Estimates, from a fitted model

# ML-estimated elastic stiffness c_11 [gigapascals]; ML-estimated Debye temperature θ_D [K]; ML-estimated bulk modulus K [GPa]
Pb₀.₉Ge₀.₁ 50.1, 101, 40.8
K3TbV2O8 91, 337, 49.0
MgTiV (Im3̄m) 126, 380, 86
Ru₀.₀₁Pt₀.₉₉ 339, 236, 288
KCaF₃ 111, 419, 50
HO3N 24.0, 276, 13.5
Al₀.₈Ru₀.₂₅Co₆.₀₇W₀.₈₈ (Pm3̄m) 297, 468, 219
NaPb4ClO4 50.0, 163, 25.0
Sb12PdRu4 188, 270, 107
Cu7NiPPdPt 220, 285, 154
GaCO₃ (R3̄c) 303, 580, 126
BaCuSn 79, 203, 41.3
Fe₂.₇₇₅Y₀.₁₅Ca₀.₀₈₁Mg₀.₀₆₉Al₁.₉Si₃O₁₂ 305, 716, 179
Pr2Tm2Ti2SO9 234, 417, 136
Co0.52Cu0.48Ta3 387, 297, 225
ordered Sn₀.₇₅Ge₀.₂₅O₂ 302, 572, 216
CaAl3 109, 462, 59
Ba₀.₉₇Sr₀.₀₃MnO₃ 186, 402, 109
Ti₀.₈Hf₀.₂ 157, 304, 102
SnC 258, 465, 139
Li₀.₃Rb₁.₇NiF₄ 88, 329, 46.9
S₀.₄Se₀.₆ 15.1, 149, 11.6
AsO (P6̄m2) 34.8, 218, 16.4
Ti₁.₀₅₆Al₀.₀₃₆₈Fe₁.₈₀₂₂Mo₀.₁₀₅ 268, 479, 187
Pt0.9V0.1F4 52, 204, 27.4
KCl₀.₂₅I₀.₇₅ 28.9, 143, 13.5
AgTe₃BrO₁₂ 94, 285, 49.5
AlIn₂As₃ 99, 277, 65
O₀.₂₄Ni₀.₇₆ (Fm3̄m) 257, 380, 185
TaVMo 340, 326, 232
ZnMg₀.₁₃Sb₀.₈₇O₃ 258, 461, 158
CuN 126, 313, 89